Estimates for ideal, clean interfaces

formula & functional & remark & work of separation [J/m2] \\
\hline
cubic Mg2Si(111) on a rhombohedral ZnTiO3(0001) substrate & ML-r2SCAN+rVV10 & - & 1.59 \\
cubic TiNiSn(110) on a cubic Sc4C3(110) substrate & ML-r2SCAN+rVV10 & - & 2.7 \\
L12 VRh3(111) on a cubic Ir(111) substrate & ML-r2SCAN+rVV10 & - & 5.92 \\
Mg(0001) on LiTaO3(11−20) (lithium niobate structure) & ML-r2SCAN+rVV10 & this method failed a lab check: a work of adhesion's change between two substrates & 1.14 \\